Values estimated by a neural network for possibly hypothetical materials (not calculations).

cubic CrMo2O16Sn3 [Fm-3m, #225] by ML-r2SCAN+U => formation energy -1.62 eV/atom
trigonal BiCoF6Li [P-31c, #163] by ML-r2SCAN+U => formation energy -2.64 eV/atom
AgAuGaTaTe4 [I-4] by ML-HSE06 => formation energy -0.24 eV/atom
tetragonal CoSc5Zn4 [P4/mmm, #123] by ML-r2SCAN+D4 => formation energy -0.38 eV/atom
rhombohedral CrRh4 [R-3m, #166] by ML-r2SCAN => formation energy -0.08 eV/atom
Ti3O3Br6·H2O [Cmm2] by ML-r2SCANh => formation energy -1.94 eV/atom
orthorhombic La6NbO14Pa [P21212, #18] by ML-r2SCAN+rVV10 => formation energy -3.76 eV/atom
trigonal Cr5Mn4 [P-3m1, #164] by ML-r2SCAN => formation energy 0.03 eV/atom
trigonal Cs6STe2 [P-31m, #162] by ML-HSE06 => formation energy -1.09 eV/atom
Na2Mg8Sn6Sb3P11 [C2] by ML-HSE06 => formation energy -0.38 eV/atom
orthorhombic ordered HgTe0.25Se0.75 [Pmm2, #25] by ML-HSE06 => formation energy -0.26 eV/atom
Hf9Ti7InTc7 [F-43m] by ML-r2SCAN => formation energy -0.34 eV/atom